Task: estimate the ML-r2SCAN+D3 result for amorphous As₅₂Se₃₇Te₁₁ (remark: a learned potential made the glass).
Answer: formation energy per atom 0.04 eV atom⁻¹

Task: estimate the ML-DFT-HSE06 result for Rb₃GdI₃Br₃ (Cm).
Answer: predicted band gap Eg 4.41 eV

Task: estimate the ML-DFT-r2SCAN result for the (101) face of MgSiN₂ (magnesium silicon nitride) (I-42d) (from the bulk band edges).
Answer: ionization energy 4.97 eV

Task: estimate the ML-r2SCAN with hybrid band edges result for amorphous Si₀.₇Ca₀.₃O₁.₇ on top of 4H-SiC (remark: a learned potential made the glass; this method failed a lab check).
Answer: CBO (Si₀.₇Ca₀.₃O₁.₇ − 4H-SiC) 2.27 eV

Q: What does ML-DFT-r2SCAN give for MgScFeO4 (Imma)?
A: The ε∞ is 4.34.

Q: What does ML-r2SCAN with HSE06's shift give for amorphous Sr94Ni6 oxide (remark: a learned potential made the glass; this method failed a lab check)?
A: The predicted Eg (Tauc) is 3.48 eV.

Task: estimate the ML-DFT-r2SCAN result for a neutral N vacancy in Cr₃Ir₃N₂ (P6₃/mmc) (N-rich regime).
Answer: defect formation enthalpy ΔHf 1.81 eV

Q: What does ML-DFT-r2SCAN give for AsON (Cc)?
A: The average electron effective mass is 0.70 m₀.

Q: What does ML-DFT-r2SCAN give for the (20-3) surface of Lu2O3 (C2/m)?
A: The specific surface energy is 1.14 J/m2.

Task: estimate the ML-DFT-r2SCAN result for amorphous B₂₃C₅₇P₂₀ (density 3.254 g/cm³) (remark: a learned potential made the glass).
Answer: static dielectric constant 13.8

Task: estimate the ML-DFT-r2SCAN result for PbHgTe2 (R3m).
Answer: E_f -0.27 eV atom⁻¹

Q: What does ML-DFT-r2SCAN give for amorphous Ir₁₅Mo₁₂Ni₃₇W₃₆ (remark: a learned potential made the glass)?
A: The ρ is 15.28 g/cc.

Task: estimate the ML-DFT-r2SCAN result for a (001)-oriented Pr₂NbIn₃Ru₂ surface (P4₂/mmc).
Answer: E_vac − EF 3.01 eV

Task: estimate the ML-r2SCAN+rVV10 result for C₁₁H₁₀O₃N₂As (Cm).
Answer: average electron effective mass 6.2 m₀

Task: estimate the ML-r2SCAN+rVV10 result for a (11-20)-oriented W₂O₃S surface (R3m).
Answer: specific surface energy 2.72 J/m2

Q: What does ML-r2SCAN with HSE06 band edges give for a Sc-for-Mg substitution in Mg₂Si₂AsP₃ (C2) (remark: further charges may be stable)?
A: The (+/0) thermodynamic transition level above the valence band edge is 1.71 eV.

Task: estimate the ML-r2SCAN+rVV10 result for H8C8IBrO2 (P1).
Answer: E_f -0.16 eV atom⁻¹

Q: What does ML-DFT-r2SCAN give for Zr₄Ga₄FeSiNi₂ (Pm)?
A: The ρ(300 K) is 80 μΩ cm.

Q: What does ML-DFT-HSE06 give for Eu₂(N₄O₄)₂(N₂O₄)·4H₂O (P2₁/c)?
A: The predicted band gap Eg is 2.67 eV.

Q: What does ML-HSE06 + spin-orbit coupling give for an Al₀.₃₁₂₅Ga₀.₆₈₇₅As/AlAs heterostructure grown on ZnS₀.₂₅Te₀.₇₅(001) (remark: this method failed a lab check)?
A: The CBO (AlAs − Al₀.₃₁₂₅Ga₀.₆₈₇₅As) is 0.11 eV.

Q: What does ML-DFT-r2SCAN give for amorphous Si₀.₈₂Sr₀.₀₉Mg₀.₀₉OxNy (N/(N+O) = 0.79) (remark: a learned potential made the glass)?
A: The static dielectric constant is 9.1.

Q: What does ML-r2SCAN+rVV10 with HSE06 band edges give for the marcasite-type CuSe₂(001)/MgGa₂S₄(100) (I-4) interface (remark: this method failed a lab check)?
A: The n-type barrier height is 1.84 eV.

Q: What does ML-DFT-r2SCAN give for Sc3Ru4Pt2Rh3 (Cmme)?
A: The bulk modulus K is 219 GPa.

Q: What does ML-DFT-r2SCAN give for Nd₂BeBO₂ (Immm)?
A: The E_f is -2.05 eV atom⁻¹.